Neural-network predictions for real and hypothetical materials:

* CoGa3 (P42/mnm): ML-DFT-r2SCAN resistivity ρ at 300 K 71 μΩ cm
* FeIrB (Fmmm): ML-DFT-PBEsol resistivity ρ at 300 K 32.4 μΩ cm
* CaPtAl6 (P4/mmm, no. 123): ML-DFT-r2SCAN resistivity ρ at 300 K 12.4 μΩ cm
* Th2GeIr (P21/m, no. 11): ML-DFT-r2SCAN resistivity ρ at 300 K 51 μΩ cm
* YbPtCo2 (Cmcm, no. 63): ML-PBEsol with spin–orbit coupling resistivity ρ at 300 K 23.7 μΩ cm
* Fe2B3 (Pmmm, no. 47): ML-DFT-PBEsol resistivity ρ at 300 K 32.3 μΩ cm
* LiHf3AlC4 (R3m, no. 160): ML-DFT-r2SCAN resistivity ρ at 300 K 51 μΩ cm
* Sc2VCo3 (R-3m, no. 166): ML-DFT-PBEsol resistivity ρ at 300 K 16.6 μΩ cm
* PaSn2 (P6422, no. 181): ML-PBEsol with spin–orbit coupling resistivity ρ at 300 K 60 μΩ cm
* Sr2BeNi2Ge (R3m, no. 160): ML-DFT-r2SCAN resistivity ρ at 300 K 23.3 μΩ cm
* Hf4N3 (R-3m, no. 166): ML-DFT-r2SCAN resistivity ρ at 300 K 39.0 μΩ cm
* Ti2LiC (P63/mmc, no. 194): ML-DFT-r2SCAN resistivity ρ at 300 K 27.8 μΩ cm
* Ca2Ti4Si4Pt (Fd-3m): ML-DFT-r2SCAN resistivity ρ at 300 K 141 μΩ cm
* YCuSi3 (I4mm, no. 107): ML-PBEsol with spin–orbit coupling resistivity ρ at 300 K 20.4 μΩ cm
* BaNi3 (P63/mmc, no. 194): ML-PBEsol with spin–orbit coupling resistivity ρ at 300 K 30.9 μΩ cm
* In4C3N (P1, no. 1): ML-DFT-r2SCAN resistivity ρ at 300 K 22.7 μΩ cm
* Rh4Ni (I4/m): ML-DFT-PBEsol resistivity ρ at 300 K 12.7 μΩ cm
* Au5AgSi (P4/mmm, no. 123): ML-PBEsol with spin–orbit coupling resistivity ρ at 300 K 9.8 μΩ cm
* CaCoZn4 (Pmma, no. 51): ML-DFT-r2SCAN resistivity ρ at 300 K 41.7 μΩ cm
* TiC (Fm-3m): ML-DFT-PBEsol resistivity ρ at 300 K 10.9 μΩ cm
* TiTaC2 (P4/mmm, no. 123): ML-PBEsol with spin–orbit coupling resistivity ρ at 300 K 13.5 μΩ cm
* Pt2HgPo3 (P-3m1, no. 164): ML-DFT-r2SCAN resistivity ρ at 300 K 44.7 μΩ cm
* YbFe4Ge2 (P42/mnm, no. 136): ML-DFT-r2SCAN resistivity ρ at 300 K 38.9 μΩ cm
* MgCo4P2 (P42/mnm): ML-PBEsol with spin–orbit coupling resistivity ρ at 300 K 56 μΩ cm
* Ta6P5 (Ibam): ML-DFT-r2SCAN resistivity ρ at 300 K 122 μΩ cm
* Zr3ScNb3NiC6 (P-4m2, no. 115): ML-DFT-PBEsol resistivity ρ at 300 K 45.9 μΩ cm
* MnSiB (Pmma, no. 51): ML-DFT-r2SCAN resistivity ρ at 300 K 31.0 μΩ cm
* Ba9Sr3Al2Zn10 (Cmmm, no. 65): ML-DFT-r2SCAN resistivity ρ at 300 K 119 μΩ cm
* Cu2RhIn (P4/mmm, no. 123): ML-DFT-r2SCAN resistivity ρ at 300 K 7.5 μΩ cm
* K5YZr3NiSe9 (R3): ML-DFT-PBEsol resistivity ρ at 300 K 120 μΩ cm
* CoRuBeP (C2/c, no. 15): ML-PBEsol with spin–orbit coupling resistivity ρ at 300 K 28.1 μΩ cm
* Mn3AlZn2Ni (R3, no. 146): ML-DFT-r2SCAN resistivity ρ at 300 K 53 μΩ cm